Machine-learning estimates, not calculations

According to ML-predicted r2SCAN, Sb on interstitial sites carrying total charge +2 in ZnS (space group F-43m) (zinc-blende) has a migration energy of 0.89 eV.

According to ML-estimated HSE06, interstitial Cr next to interstitial K in diamond cubic Si (space group Fd-3m) has a binding energy for E_F pinned at mid-gap of -0.14 eV.

According to ML-estimated HSE06, a single O vacancy adjacent to one S atom in place of a host O atom in θ-Al2O3 has a pair binding energy at total charge +4 of -1.35 eV.

According to ML-predicted HSE06, Na on the Hf site next to Sc substituting for Hf in monoclinic HfO2 (space group P21/c) (remark: shallow levels aren't counted) has a location of ε(-2/-4) above the valence band edge of 2.03 eV.

According to surrogate HSE06, the Ba-on-Ga substitution in the first coordination shell of the Y-on-Ga substitution in beta-Ga2O3 (space group C2/m) (remark: shallow levels aren't counted) has a transition level for 0/-1 relative to the VBM of 1.29 eV.

According to ML-predicted HSE06, a complex of an interstitial Cu atom and C occupying one Zr site at nearest-neighbour separation in Hf0.5Zr0.5O2 in hafnia's polar orthorhombic form, with Hf and Zr in alternate (001) planes (remark: shallow levels aren't counted) has a ε(+1/-1) − E_V of 3.96 eV.

At the ML-predicted HSE06 level, As on N's site next to Sb on Al's site in wurtzite AlN (space group P63mc) (remark: shallow levels aren't counted) shows a position of the +4/+2 level above the VBM of 0.03 eV.

According to ML-estimated HSE06, a complex of silver substituting for gallium and boron substituting for gallium in wurtzite GaN has a binding energy (attraction positive) for Ag_Ga(+1) + B_Ga(0) → Ag_Ga–B_Ga(+1) of 0.59 eV.